Output of a DFT surrogate for known or invented materials (not calculations)

formula	theory	remark	ΔE_form [eV atom⁻¹]
amorphous Al0.54Y0.27Si0.19O1.59	ML-r²SCAN	a learned potential made the glass	-3.28
amorphous Si49Ti39Y12 oxynitride with 6% N	ML-r²SCAN	a learned potential made the glass	-2.93
amorphous Al0.55Mg0.31La0.1Si0.04O1.36	ML-r²SCAN	a learned potential made the glass	-3.12
amorphous Sb0.46S0.26Te0.18Ga0.1	ML-r2SCAN+D3	a learned potential made the glass	-0.17
amorphous Si0.52Al0.36Ti0.12O1.82	ML-r²SCAN	a learned potential made the glass	-3.00
amorphous Se0.59Si0.21Bi0.2	ML-r2SCAN+D3	a learned potential made the glass	-0.35
amorphous Si55Y23La16Sc6 oxide	ML-r²SCAN	a learned potential made the glass	-3.32
amorphous silicon strontium magnesium aluminum oxynitride (Sr/(Si+Sr+Mg+Al) = 0.15, Mg/(Si+Sr+Mg+Al) = 0.07, Al/(Si+Sr+Mg+Al) = 0.05, N/(N+O) = 0.12)	ML-r²SCAN	a learned potential made the glass	-2.74
amorphous Sc51As49 oxynitride with 34% N	ML-r²SCAN	a learned potential made the glass	-2.13
amorphous Te0.58As0.33Ge0.09	ML-r2SCAN+D3	a learned potential made the glass	0.11
amorphous Si–La–Ta–O (28.4 at.% Si, 4.1 at.% La, 1.4 at.% Ta and 66.2 at.% O)	ML-r²SCAN	a learned potential made the glass	-3.01
amorphous Si47Al46Y5Sr2 oxide	ML-r²SCAN	a learned potential made the glass	-3.06
amorphous La0.57Al0.28Si0.15O1.57	ML-r²SCAN	a learned potential made the glass	-3.45
amorphous Se0.65Sb0.29As0.06	ML-r2SCAN+D3	a learned potential made the glass	-0.12
amorphous Ga16Te84	ML-r2SCAN+D3	a learned potential made the glass	-0.03
amorphous Te0.48Si0.42Sb0.1	ML-r2SCAN+D3	a learned potential made the glass	0.04
amorphous Ge56Se26Te18	ML-r2SCAN+D3	a learned potential made the glass	-0.01
amorphous S65Al26Ti9 oxynitride with 21% N	ML-r²SCAN	a learned potential made the glass	-2.11
amorphous silicon tantalum lanthanum oxynitride (Ta/(Si+Ta+La) = 0.3, La/(Si+Ta+La) = 0.16, N/(N+O) = 0.19)	ML-r²SCAN	a learned potential made the glass	-2.66
amorphous Al60Si40 oxynitride with 32% N	ML-r²SCAN	a learned potential made the glass	-2.37
amorphous silicon aluminum oxynitride (Al/(Si+Al) = 0.49, N/(N+O) = 0.05)	ML-r²SCAN	a learned potential made the glass	-2.88
amorphous gallium strontium aluminum oxynitride (Sr/(Ga+Sr+Al) = 0.23, Al/(Ga+Sr+Al) = 0.03, N/(N+O) = 0.3)	ML-r²SCAN	a learned potential made the glass	-1.96
amorphous Te0.55Ga0.45	ML-r2SCAN+D3	a learned potential made the glass	-0.32
amorphous Br0.38Ge0.29As0.2Se0.13	ML-r2SCAN+D3	a learned potential made the glass	-0.17